Estimated by a model fitted to DFT

Crystal & Theory & Work per unit area to separate the interface into two free surfaces [J/m^2] \\
\hline
orthorhombic antiperovskite Sr$_3$SiO (010) on top of tetragonal Zr$_3$GeO$_8$ (001) & surrogate r2SCAN+rVV10 & 1.55 \\
L10 NbIr (101) on top of hexagonal Mg (0001) & surrogate r2SCAN+rVV10 & 2.85 \\